film of Pd2As on AlGaN2 (000-1) by ML-DFT (r2SCAN) -> energy per unit interface area 1.93 J/m2
TaRu on AlGaSb2(110) by ML-DFT (r2SCAN) -> energy per unit interface area 0.27 J/m2
film of TaPt2 on InGaP2 (110) by ML-DFT (r2SCAN) -> energy per unit interface area 0.89 J/m2
film of Ti3Sb on GaN (000-1) by ML-DFT (r2SCAN) -> energy per unit interface area -1.22 J/m2
film of Ti5Ge3 on Ga2AsP (110) by ML-DFT (r2SCAN) -> energy per unit interface area 0.44 J/m2
film of Mo3Si on α-Ga2O3 (0001) by ML-DFT (r2SCAN) -> energy per unit interface area 0.66 J/m2
TiAl on Ge(110) by ML-DFT (r2SCAN) -> energy per unit interface area 0.36 J/m2
film of Au2Ga on Ga2AsP (001) by ML-DFT (r2SCAN) -> energy per unit interface area 0.54 J/m2